LaFeMoO6 in P-31c, No. 163, neutral O monovacancy by ML-r2SCAN+U → change of the net moment by a vacancy 1.615 μB
Ta2GeTe6 in C2/m, No. 12 by ML-r2SCAN+rVV10 → resistivity times mean free path along worst axis 118 ×10⁻¹⁶ Ω m²
Rb2Se(111) (Fm-3m)/Ba3P2O8(0001) (R-3m) junction by ML-r2SCAN+rVV10 → interface dipole 0.20 eV
Ta2AuZn in I4/mmm, No. 139 by ML-r2SCAN → interband ε2 (2 eV) 16.6
P6/mmm TaB2(10-11) on P-3m1 La2O3(01-11) by ML-r2SCAN+rVV10 → shortest distance across 1.71 Å
Na2TiAuBr9 in Pnma, No. 62 by ML-r2SCAN+rVV10 shifted to the HSE06 gap → onset of direct absorption at 10 per μm 2.27 eV
CdCl2 in Pnma, No. 62 by ML-r2SCAN with spin–orbit coupling → r2SCAN gap with the coupling 4.12 eV
ScZr2Ti in Pmmn, No. 59 by ML-r2SCAN → wavelength (dip in reflectance) 513 nm
Rb8O2Cl3 in C2/m, No. 12 by ML-r2SCAN+rVV10 → cohesive energy 2.78 eV/atom
RaSrMgWO6 in F-43m by ML-r2SCAN → hole Frohlich coupling 4.7
Pd2B in Cmme by ML-r2SCAN → absorption of a small sphere in water (700 to 1350 nm) 7.49 μm²/μm³
SrBTaMoO6 in Pc by ML-r2SCAN+U → magnetic moment 0.000 μB per atom